Estimates, from a fitted model

Columns: ML-estimated ionization energy [eV]; ML-estimated band gap [eV]; ML-estimated enthalpy of formation ΔH_f [eV per atom]; ML-estimated highest Γ-point phonon frequency [cm-1]
Tl$_3$Sb$_2$I$_9$ | 5.97 1.92 -0.45 150
potassium magnesium arsenide K$_4$MgAs$_2$ | 2.86 1.13 -0.57 348
cubic Li$_9$N$_{0.38}$S$_{3.62}$ (Pm$\bar{3}$m) | 4.92 3.51 -1.32 508
H$_8$PbC$_6$Br$_4$N$_4$ | 6.87 2.87 -0.12 3265
monoclinic NiO$_3$P (C2/m) | 7.60 4.11 -1.98 1121
VS4N4F3 | 6.78 2.12 -0.47 1399
CdH$_4$C$_3$SClO$_3$ | 7.50 4.08 -0.67 3029
GeH5CBr3N2 | 6.48 2.98 -0.42 2931
Br$_3$Sc | 7.72 3.95 -1.99 283
CuCON | 6.33 4.03 -0.30 2295
Zn7S5Br2Cl2 | 7.38 3.29 -1.10 388
monoclinic tellurium tetrabromide (C2/c) | 7.07 2.39 -0.39 226
AlS | 6.61 2.64 -1.22 478
Zn0.15Sn1.85N2 | 5.20 1.46 0.02 666
Sn$_{0.6}$Ge$_{0.4}$H$_6$CI$_3$N | 5.37 1.27 -0.31 2662
CoCSN | 6.23 2.38 0.07 2027
C2Cl7Cr | 7.60 2.34 -0.67 1001
HgH$_4$C$_3$SIN$_3$ | 6.68 3.09 0.09 3196
SrCaAl2Ge2N6 | 4.68 3.80 -1.07 874
CuFeSN | 5.51 0.62 -0.19 665
cesium copper titanium fluoride CsCuTiF$_6$ | 5.72 2.75 -3.02 655
tetragonal CuFSeTi (P4/nmm) | 4.82 0.96 -1.66 386
cobalt metastannate | 6.18 2.31 -1.69 667
germanium monoxide | 5.73 1.97 -1.41 571
CsLi2P (Fm-3m) | 2.53 1.72 -0.63 408
ordered Zn$_{0.5}$Cd$_{0.5}$Se$_2$Zr$_2$N$_2$ | 5.66 1.58 -1.42 573
Br$_3$CH$_5$InN$_2$ | 6.49 3.02 -0.49 3159
S1.4Se0.6Zr | 6.64 1.51 -1.70 327
Y$_{1.6}$I$_{0.4}$S$_3$ | 6.23 2.26 -1.96 410
Te$_2$Se$_3$HgGe$_4$ | 5.44 0.95 -0.23 234